A fitted model's guesses for real and hypothetical materials.

When Sr2AlIn3Sn4 in P-4m2 is calculated with ML-r²SCAN, the least unscreened plasma energy over polarisations is 1.7 eV.
When the (11-20) surface of BaIrAl9 in P63/mmc is calculated with ML-r²SCAN, the tensile surface stress averaged over directions is 0.9 N/m.
When V2PdPt in P4/mmm is calculated with ML-r²SCAN, the formation energy with spin-orbit coupling is -0.4 eV/atom.
When the CdS–AlP heterointerface on a (001) In0.0625Ga0.9375As substrate is calculated with ML-HSE06 + spin-orbit coupling, the predicted second layer's gap is 1.9 eV.